Values estimated by a neural network:

With ML-HSE06 with spin–orbit coupling, we obtain for the AlAs₀.₀₆₂₅P₀.₆₈₇₅Sb₀.₂₅/AlAs₀.₈₇₅Sb₀.₁₂₅ interface, (110) orientation, at the in-plane lattice constant of Ge₀.₉Sn₀.₁ (remark: this method failed a lab check) a ΔE_c (second layer relative to the first layer) of 0.2 eV.
With ML-HSE06 with spin–orbit coupling, we obtain for the InAs₀.₃₇₅P₀.₆₂₅/Al₀.₅₆₂₅Ga₀.₄₃₇₅Sb interface, (110) orientation, at the in-plane lattice constant of GaSb (remark: this method failed a lab check) a ΔE_c (second layer relative to the first layer) of 1.2 eV.
Calculations on the In₀.₁₈₇₅Al₀.₈₁₂₅As/In₀.₃₇₅Ga₀.₆₂₅P interface, (110) orientation, at the in-plane lattice constant of GaAs with ML-HSE06 with spin–orbit coupling (remark: this method failed a lab check) yield a ΔE_c (second layer relative to the first layer) of 0.1 eV.
Calculations on the Al₀.₈₇₅Ga₀.₁₂₅As/In₀.₃₁₂₅Ga₀.₆₈₇₅As interface, (001) orientation, at the in-plane lattice constant of InP with ML-HSE06 with spin–orbit coupling (remark: this method failed a lab check) yield a ΔE_c (second layer relative to the first layer) of -0.6 eV.
Calculations on the Al₀.₇₅Ga₀.₂₅P/In₀.₅Al₀.₅P interface, (110) orientation, at the in-plane lattice constant of GaAs with ML-HSE06 with spin–orbit coupling (remark: this method failed a lab check) yield a ΔE_c (second layer relative to the first layer) of 0.2 eV.
With ML-HSE06 with spin–orbit coupling, we obtain for the CdS/Al₀.₃₁₂₅Ga₀.₆₈₇₅As₀.₅₆₂₅Sb₀.₄₃₇₅ interface, (001) orientation, at the in-plane lattice constant of InP (remark: this method failed a lab check) a ΔE_c (second layer relative to the first layer) of 0.7 eV.
Calculations on the Al₀.₇₅Ga₀.₂₅N/Mg₀.₂₅Cd₀.₂₅Zn₀.₅O interface, (0001) orientation, at the in-plane lattice constant of Al₀.₅Ga₀.₅N with ML-HSE06 with spin–orbit coupling (remark: this method failed a lab check) yield a ΔE_c (second layer relative to the first layer) of -1.6 eV.
With ML-HSE06 with spin–orbit coupling, we obtain for Si0.21875Ge0.6875Sn0.09375/Al0.1875Ga0.8125As on GaAs0.1875P0.8125(001) (remark: this method failed a lab check) a ΔE_c (second layer relative to the first layer) of 0.3 eV.
With ML-HSE06 with spin–orbit coupling, we obtain for the In₀.₆₂₅Ga₀.₃₇₅P/In₀.₂₅Ga₀.₇₅As interface, (110) orientation, at the in-plane lattice constant of In₀.₃₇₅Ga₀.₆₂₅Sb (remark: this method failed a lab check) a ΔE_c (second layer relative to the first layer) of -0.3 eV.
Calculations on In0.3125Al0.6875As0.5P0.5/In0.3125Ga0.6875As0.5625P0.4375 on AlAs0.875P0.125(001) with ML-HSE06 with spin–orbit coupling (remark: this method failed a lab check) yield a ΔE_c (second layer relative to the first layer) of -0.2 eV.
With ML-HSE06 with spin–orbit coupling, we obtain for GaAs0.5625Sb0.4375/In0.1875Al0.8125As on In0.25Al0.75Sb(001) (remark: this method failed a lab check) a ΔE_c (second layer relative to the first layer) of 0.5 eV.
Calculations on the Al₀.₅Ga₀.₅As/Al₀.₂₅Ga₀.₇₅As interface, (110) orientation, at the in-plane lattice constant of Ge with ML-HSE06 with spin–orbit coupling (remark: this method failed a lab check) yield a ΔE_c (second layer relative to the first layer) of -0.2 eV.
Calculations on the Cd₀.₂₅Mg₀.₇₅S₀.₈₇₅Se₀.₁₂₅/GaP interface, (001) orientation, at the in-plane lattice constant of GaAs with ML-HSE06 with spin–orbit coupling (remark: this method failed a lab check) yield a ΔE_c (second layer relative to the first layer) of -0.1 eV.
Calculations on the Hg₀.₅₆₂₅Zn₀.₄₃₇₅S/Al₀.₄₃₇₅Ga₀.₅₆₂₅As₀.₆₂₅P₀.₃₇₅ interface, (001) orientation, at the in-plane lattice constant of InP with ML-HSE06 with spin–orbit coupling (remark: this method failed a lab check) yield a ΔE_c (second layer relative to the first layer) of 0.9 eV.
Calculations on the CdSe/Zn₀.₆₂₅Cd₀.₃₇₅S₀.₈₁₂₅Se₀.₁₈₇₅ interface, (001) orientation, at the in-plane lattice constant of ZnSe with ML-HSE06 with spin–orbit coupling (remark: this method failed a lab check) yield a ΔE_c (second layer relative to the first layer) of 0.6 eV.
With ML-HSE06 with spin–orbit coupling, we obtain for the AlSb/GaAs interface, (001) orientation, at the in-plane lattice constant of InP (remark: this method failed a lab check) a ΔE_c (second layer relative to the first layer) of -0.6 eV.
With ML-HSE06 with spin–orbit coupling, we obtain for the InAs₀.₅₆₂₅P₀.₄₃₇₅/In₀.₁₈₇₅Al₀.₃₁₂₅Ga₀.₅Sb interface, (110) orientation, at the in-plane lattice constant of InAs (remark: this method failed a lab check) a ΔE_c (second layer relative to the first layer) of 1.0 eV.
Calculations on the In₀.₁₈₇₅Ga₀.₈₁₂₅Sb/InAs interface, (001) orientation, at the in-plane lattice constant of GaSb with ML-HSE06 with spin–orbit coupling (remark: this method failed a lab check) yield a ΔE_c (second layer relative to the first layer) of -0.8 eV.
With ML-HSE06 with spin–orbit coupling, we obtain for the In₀.₂₅Ga₀.₇₅As/Al₀.₇₅Ga₀.₂₅As interface, (001) orientation, at the in-plane lattice constant of InP (remark: this method failed a lab check) a ΔE_c (second layer relative to the first layer) of 0.6 eV.
Calculations on the In₀.₆₂₅Al₀.₂₅Ga₀.₁₂₅As/In₀.₅₆₂₅Al₀.₄₃₇₅As interface, (001) orientation, at the in-plane lattice constant of InP with ML-HSE06 with spin–orbit coupling (remark: this method failed a lab check) yield a ΔE_c (second layer relative to the first layer) of 0.2 eV.
Calculations on the In₀.₃₇₅Al₀.₃₁₂₅Ga₀.₃₁₂₅As/Cd₀.₆₈₇₅Mg₀.₃₁₂₅S₀.₆₂₅Se₀.₃₇₅ interface, (110) orientation, at the in-plane lattice constant of InP with ML-HSE06 with spin–orbit coupling (remark: this method failed a lab check) yield a ΔE_c (second layer relative to the first layer) of 0.0 eV.
Calculations on the In₀.₇₅Al₀.₂₅As₀.₁₂₅P₀.₈₇₅/GaAs₀.₉₃₇₅P₀.₀₆₂₅ interface, (001) orientation, at the in-plane lattice constant of GaAs with ML-HSE06 with spin–orbit coupling (remark: this method failed a lab check) yield a ΔE_c (second layer relative to the first layer) of -0.1 eV.
With ML-HSE06 with spin–orbit coupling, we obtain for the In₀.₄₃₇₅Ga₀.₅₆₂₅As/In₀.₅₆₂₅Al₀.₃₁₂₅Ga₀.₁₂₅P interface, (110) orientation, at the in-plane lattice constant of Ge (remark: this method failed a lab check) a ΔE_c (second layer relative to the first layer) of 0.5 eV.
Calculations on the ZnTe/Cd₀.₃₇₅Mg₀.₆₂₅Se interface, (110) orientation, at the in-plane lattice constant of Zn₀.₇₅Mg₀.₂₅Te with ML-HSE06 with spin–orbit coupling (remark: this method failed a lab check) yield a ΔE_c (second layer relative to the first layer) of -0.8 eV.